ML estimates for real and hypothetical materials.

Task: estimate the ML-DD-RSH-CAM result for Se on Ge's site in GeTe in R3m (remark: further charges may be stable).
Answer: acceptor ionization energy (1−/0) 0.3 eV

Q: What does ML-r²SCAN give for Cu1 Fe2 O8 Rh3 in R3m, No. 160?
A: The hole effective mass is 6 mₑ.

Task: estimate the ML-r²SCAN result for Li1 Nd2 O6 Sb1 in P1, No. 1 (remark: without LO-TO splitting).
Answer: top zone-centre optical mode 686 cm⁻¹

Task: estimate the ML-r²SCAN+rVV10 with HSE06 band edges result for a Sb substitutional on Sn in stannite Ag<sub>2</sub>CdSnS<sub>4</sub> (remark: further charges may be stable).
Answer: (0/1+) CTL above the VBM 1.0 eV

Task: estimate the ML-HSE result for S8 Ta5 in C2/m, No. 12.
Answer: estimated bandgap 0.0 eV

Task: estimate the ML-r²SCAN result for a largely disordered ReTl electrode on a-ZrO<sub>2</sub> (remark: a learned potential made the glass).
Answer: unrelaxed interfacial separation energy per unit area 0.6 J/m^2

Q: What does an ML model of a dielectric-dependent hybrid+SOC give for PbZr0.25Sn0.75O3/BaHf0.75Sn0.25O3 on PbZr0.25Sn0.75O3(001) (remark: this method failed a lab check)?
A: The VBO (first layer relative to the second layer) is 1.0 eV.

Q: What does ML-r²SCAN+rVV10 give for Ca2 O6 Pd1 S1 in Cmc2<sub>1</sub>, No. 36?
A: The estimated bandgap is 1.9 eV.

Task: estimate the ML-r²SCAN result for Al1 Ca2 Mg3 in R-3m, No. 166.
Answer: Drude plasma frequency 5.0 eV

Q: What does ML-r²SCAN+rVV10 with HSE06 band edges give for 1L-antimonene in contact with Ru(10-11) (remark: this method failed a lab check)?
A: The Schottky barrier to the conduction band is 1.0 eV.

Q: What does ML-r²SCAN+rVV10 give for Ti<sub>2</sub>AlN(0001) grown on Po(110) (remark: this method failed a lab check)?
A: The work of separation is 3.1 J/m^2.

Q: What does ML-r²SCAN+rVV10 give for C2 In1 S1 Zr4 in P-6m2, No. 187 (remark: without LO-TO splitting)?
A: The top zone-centre optical mode is 556 cm⁻¹.

Q: What does ML-HSE give for Ga1 K1 Po2 in P2<sub>1</sub>2<sub>1</sub>2<sub>1</sub>, No. 19?
A: The estimated bandgap is 1.4 eV.

Q: What does ML-r²SCAN with HSE06 band edges give for CuGa<sub>2</sub>/CdTe(001) (remark: this method failed a lab check)?
A: The Schottky barrier to the conduction band is 0.3 eV.

Q: What does ML-HSE give for the (13-41) surface of Ca3Al2O6 in R-3 (from the bulk band edges)?
A: The VBM depth below vacuum is 5.8 eV.

Task: estimate the ML model of a learned potential result for melt-quenched amorphous Si–Mg–O–N (25.4 at.% Si, 17.6 at.% Mg, 34.2 at.% O and 22.8 at.% N).
Answer: ρ 2.8 g cm⁻³

Task: estimate the ML-r²SCAN+rVV10 result for a neutral vacant In site in In2 S2 Te1 in I4<sub>1</sub>md, No. 109 (In-rich).
Answer: defect formation energy 3.4 eV

Q: What does ML-r²SCAN give for the Co host with Ti solute at T = 550 K?
A: The grain boundary segregation free energy is -0.4 eV.

Q: What does ML-r²SCAN+rVV10 with HSE06 band edges give for Au(001) on CaMoO4(001) (scheelite structure)?
A: The Schottky barrier to the conduction band is 1.0 eV.

Q: What does ML-r²SCAN give for Ca1 Cu2 O3 in Ibam, No. 72?
A: The bulk modulus K is 113 GPa.

Task: estimate the ML-r²SCAN+rVV10 with HSE06 band edges result for ZnSnF<sub>6</sub>(01-12) deposited on AgCl(100), fit 4.
Answer: VBO (film relative to the substrate) -5.4 eV

Q: What does ML-r²SCAN give for Li2TaTe2AuS2 in P222?
A: The formation enthalpy is -0.9 eV atom⁻¹.

Task: estimate the ML-r²SCAN result for CsLa4Cr2Si8 in P-3m1.
Answer: estimated bandgap 0.0 eV

Q: What does ML-r²SCAN+rVV10 with HSE06 band edges give for 1L-WS<sub>2</sub> in contact with CuZn(110) (remark: this method failed a lab check)?
A: The Schottky barrier to the conduction band is 0.6 eV.

Q: What does ML-r²SCAN with HSE06's shift give for melt-quenched amorphous Hf–Mg–Nb–O (18.6 at.% Hf, 10.8 at.% Mg, 6.5 at.% Nb and 64.2 at.% O) (remark: a learned potential made the glass; this method failed a lab check)?
A: The estimated band gap energy by the Tauc method is 4.5 eV.

Task: estimate the ML-r²SCAN result for Ge1 Mn1 Mo3 Ti1 Zr3 in P-62m, No. 189.
Answer: bulk modulus K 153 GPa

Task: estimate the ML-HSE result for Nb1 O6 Sb1 W1 in P4<sub>2</sub>nm, No. 102.
Answer: estimated bandgap 1.2 eV

Task: estimate the ML-r²SCAN result for P1 Rh1 V1 in Pmn2<sub>1</sub>, No. 31.
Answer: estimated bandgap 0.0 eV

Q: What does ML-r²SCAN+rVV10 give for Cd4 P3 Rb1 in F222, No. 22?
A: The shear modulus is 21 GPa.

Task: estimate the ML-r²SCAN+U result for La4 N2 O1 in I4/mmm, No. 139.
Answer: formation enthalpy -1.7 eV atom⁻¹

Task: estimate the ML-r²SCAN result for Mg2 Pt9 Si1 in Ibca, No. 73.
Answer: formation enthalpy -0.6 eV atom⁻¹

Task: estimate the ML-r²SCAN+rVV10 result for C<sub>16</sub>H<sub>12</sub>FNO<sub>3</sub> in P4<sub>1</sub>, No. 76.
Answer: hole effective mass 12 mₑ